Estimates for ideal, clean interfaces

estimated r²SCAN+rVV10 run on P2/c InNbO4(010) on Fd-3m C(110) finished: W_sep = 2.4 J/m^2
estimated r²SCAN+rVV10 run on In(101) deposited on hexagonal CuAlO2(11-20) (remark: this method failed a lab check: work of separation) finished: W_sep = 0.7 J/m^2
estimated r²SCAN+rVV10 run on PdAs2(100) deposited on LaSeF(10-10) (remark: this method failed a lab check: work of separation) finished: W_sep = 0.6 J/m^2
estimated r²SCAN+rVV10 run on W(110) on rutile-type SnO2(101) (remark: this method failed a lab check: a work of adhesion's change between two substrates) finished: W_sep = 3.8 J/m^2
estimated r²SCAN+rVV10 run on Cu(100) deposited on cubic CdSe(110) (remark: this method failed a lab check: work of separation) finished: W_sep = 1.3 J/m^2
estimated r²SCAN+rVV10 run on Ba(110) on VB(101) (CrB structure) (remark: this method has passed no lab check, and failed one on pairs that react) finished: W_sep = 2.1 J/m^2
estimated r²SCAN+rVV10 run on Fm-3m Cu(110) on Pm-3m NdZn(110) finished: W_sep = 2.8 J/m^2
estimated r²SCAN+rVV10 run on Fm-3m Ir(111) on Pnma Co2Si(001) finished: W_sep = 4.9 J/m^2
estimated r²SCAN+rVV10 run on ZrGe2(010) deposited on InGaP2(100) [zincblende (110)] (remark: this method failed a lab check: work of separation) finished: W_sep = 1.8 J/m^2
estimated r²SCAN+rVV10 run on Th(100) deposited on BeS(100) (remark: this method failed a lab check: work of separation) finished: W_sep = 1.8 J/m^2
estimated r²SCAN+rVV10 run on Zr2Si(001) deposited on ThTe(111) finished: W_sep = 2.3 J/m^2
estimated r²SCAN+rVV10 run on Rb2S3(100) deposited on BaTe(100) finished: W_sep = 0.3 J/m^2
estimated r²SCAN+rVV10 run on Cu(111) deposited on Zr(10-11) finished: W_sep = 3.6 J/m^2
estimated r²SCAN+rVV10 run on cubic HfO2(111) deposited on SrMg2Sb2(0001) finished: W_sep = 0.8 J/m^2
estimated r²SCAN+rVV10 run on Ca(110) deposited on ZrMo2(110) finished: W_sep = 2.4 J/m^2
estimated r²SCAN+rVV10 run on La(111) on O-ended delafossite-type PdCoO2(0001) (remark: this method has passed no lab check, and failed one on pairs that react) finished: W_sep = 5.2 J/m^2